Surrogate-model predictions

* polar orthorhombic HfO2, Lu on the Hf site paired with Se on the O site: estimated HSE06 binding energy (positive if they attract) (Lu_Hf(+1) + Se_O(+6) → Lu_Hf–Se_O(+7)) 1.54 eV
* alpha-Al2O3, Sc in place of one Al atom beside Cu replacing an Al atom: ML-HSE06 binding energy of the pair in charge state -1 0.23 eV
* silicon, Li_i interstitial beside a Se_Si substitution: ML-predicted HSE06 binding energy (positive if they attract) (between neutral defects) 0.54 eV
* 4H-SiC (space group P63mc), extra Cl atom between lattice sites immediately neighbouring substitutional B on the C site: ML-predicted HSE06 energy lowering upon pairing, B_C(+1) + Cl_i(+1) → B_C–Cl_i(+2) 1.68 eV
* C (space group Fd-3m), complex of the Te_C substitutional defect and the N-on-C substitution at nearest-neighbour separation: ML-estimated HSE06 pair binding energy (N_C(+1) + Te_C(+2) → N_C–Te_C(+3)) -1.69 eV
* beta-Ga2O3 (space group C2/m), nearest-neighbor pair of an extra, interstitial C atom and Sc substituting for Ga: ML-estimated HSE06 energy released by the reaction Sc_Ga(0) + C_i(+2) → Sc_Ga–C_i(+2) 0.07 eV
* rutile SnO2, As_Sn-Ti_Sn complex: ML-estimated HSE06 binding energy of the neutral pair 0.16 eV
* monoclinic ZrO2, single La atom replacing Zr immediately neighbouring the W_Zr substitutional defect: surrogate HSE06 pair binding energy (La_Zr(-1) + W_Zr(+1) → La_Zr–W_Zr(0)) 0.42 eV
* c-BN, complex of Cl on the N site and Se in place of one N atom: estimated HSE06 equilibrium binding energy at the conduction band's bottom 0.76 eV